According to ML-DFT-r2SCAN, La2Lu2MnNi2O10 (#8) (at 300 K) has an isotopically pure lattice thermal conductivity of 3 W/(m K).

According to ML-r²SCAN+rVV10, HgZn2Te3 (#36) (temperature: 300) has a mean lattice thermal conductivity with one isotope of each element at 300 K by the Boltzmann equation in r2SCAN of 1.8 W/(m K).

At the ML-DFT-r2SCAN level, MgB12N2 (#15) (at 300 K) shows an isotopically pure lattice thermal conductivity of 37 W/(m K).

At the ML-DFT-r2SCAN level, Ba2Nb2O7 (#63) shows a mean lattice thermal conductivity with one isotope of each element at 300 K by the Boltzmann equation in r2SCAN of 2.6 W/(m K).

According to ML-r²SCAN+rVV10, LaYS3 (Pnma) (at 300 K) has an isotopically pure lattice thermal conductivity of 2.0 W/(m K).

At the ML-r²SCAN+U level, ZnCoSiO4 (#91) (at 300 K) shows an isotopically pure lattice thermal conductivity of 14 W/(m K).

According to ML-DFT-r2SCAN, CuPt2Se4 (#10) has a mean lattice thermal conductivity with one isotope of each element at 300 K by the Boltzmann equation in r2SCAN of 7 W/(m K).

According to ML-DFT-r2SCAN, In5Cu2Au3S10 (P1) has a mean lattice thermal conductivity with one isotope of each element at 300 K by the Boltzmann equation in r2SCAN of 0.9 W/(m K).

According to ML-DFT-r2SCAN, Li6Ga5N7 (#160) has a mean lattice thermal conductivity with one isotope of each element at 300 K by the Boltzmann equation in r2SCAN of 12 W/(m K).

At the ML-DFT-r2SCAN level, HgZnSe2 (#160) shows a mean lattice thermal conductivity with one isotope of each element at 300 K by the Boltzmann equation in r2SCAN of 1.4 W/(m K).

At the ML-DFT-r2SCAN level, CdSnAsP (I212121) shows a mean lattice thermal conductivity with one isotope of each element at 300 K by the Boltzmann equation in r2SCAN of 11 W/(m K).

At the ML-r²SCAN+D4 level, N2CdTe (Pmc21) shows a mean lattice thermal conductivity with one isotope of each element at 300 K by the Boltzmann equation in r2SCAN of 3 W/(m K).

At the ML-r²SCAN+rVV10 level, W2SeS3 (P3m1) (at 300 K) shows an isotopically pure lattice thermal conductivity of 102 W/(m K).

At the ML-r²SCAN+rVV10 level, AgInGeS4 (#82) shows a mean lattice thermal conductivity with one isotope of each element at 300 K by the Boltzmann equation in r2SCAN of 2.0 W/(m K).

According to ML-DFT-r2SCAN, CoNb3(PO4)6 (#146) (at 300 K) has an isotopically pure lattice thermal conductivity of 1.3 W/(m K).

At the ML-DFT-r2SCAN level, Li2TeO4 (#15) (at 300 K) shows an isotopically pure lattice thermal conductivity of 7 W/(m K).

At the ML-DFT-r2SCAN level, BaSi2-type BaGe2 (temperature: 300) shows a mean lattice thermal conductivity with one isotope of each element at 300 K by the Boltzmann equation in r2SCAN of 1.0 W/(m K).

According to ML-r²SCAN+rVV10, Cs3BAs2 (#15) (at 300 K) has an isotopically pure lattice thermal conductivity of 0.4 W/(m K).

At the ML-r²SCAN+rVV10 level, Sc4Te3S3 (R3m) (at 300 K) shows an isotopically pure lattice thermal conductivity of 4 W/(m K).

According to ML-DFT-r2SCAN, BaCa2CuCl4F4 (#2) (at 300 K) has an isotopically pure lattice thermal conductivity of 1.1 W/(m K).

At the ML-DFT-r2SCAN level, Li7P3S11 (#2) (at 300 K) shows an isotopically pure lattice thermal conductivity of 1.4 W/(m K).

According to ML-r²SCAN+rVV10, Y2Ga2AgSb7S14 (P-1) (at 300 K) has an isotopically pure lattice thermal conductivity of 0.8 W/(m K).

According to ML-r²SCAN+rVV10, NaTbCdTe3 (#63) (temperature: 300) has a mean lattice thermal conductivity with one isotope of each element at 300 K by the Boltzmann equation in r2SCAN of 0.8 W/(m K).

At the ML-r²SCAN+rVV10 level, K2Re3S6 (#15) shows a mean lattice thermal conductivity with one isotope of each element at 300 K by the Boltzmann equation in r2SCAN of 2.2 W/(m K).

At the ML-DFT-r2SCAN level, LiAlSnSiN4 (#82) (at 300 K) shows an isotopically pure lattice thermal conductivity of 46 W/(m K).

At the ML-r²SCAN+rVV10 level, TiGeSSe3 (#36) (at 300 K) shows an isotopically pure lattice thermal conductivity of 8 W/(m K).

According to ML-DFT-r2SCAN, Li4SrBi2 (#166) has a mean lattice thermal conductivity with one isotope of each element at 300 K by the Boltzmann equation in r2SCAN of 2.8 W/(m K).

At the ML-r²SCAN+rVV10 level, Na6CaBr8 (#225) (at 300 K) shows an isotopically pure lattice thermal conductivity of 1.1 W/(m K).

At the ML-r²SCAN+rVV10 level, CaZn2S3 (#44) shows a mean lattice thermal conductivity with one isotope of each element at 300 K by the Boltzmann equation in r2SCAN of 5 W/(m K).

According to ML-r²SCAN+rVV10, Zr2TiSO8 (#155) has a mean lattice thermal conductivity with one isotope of each element at 300 K by the Boltzmann equation in r2SCAN of 3 W/(m K).

According to ML-r²SCAN+rVV10, CdAl2SnSb4 (#82) (temperature: 300) has a mean lattice thermal conductivity with one isotope of each element at 300 K by the Boltzmann equation in r2SCAN of 11 W/(m K).

At the ML-r²SCAN+rVV10 level, SmMgScBeS5 (#11) (at 300 K) shows an isotopically pure lattice thermal conductivity of 2.9 W/(m K).